Estimated by a model fitted to DFT

At the estimated HSE06 level, a complex of a vanadium interstitial defect and a molybdenum-on-hafnium substitution in monoclinic hafnium oxide in P2₁/c, monoclinic shows a binding energy of the complex (Fermi level at the conduction band minimum, positive if bound) of 0.75 eV.
According to ML-estimated HSE06, interstitial K next to interstitial K in β-Ga2O3 in C2/m has a binding energy of the complex ((Kᵢ–Kᵢ)•• from Kᵢ• + Kᵢ•, positive if bound) of -0.24 eV.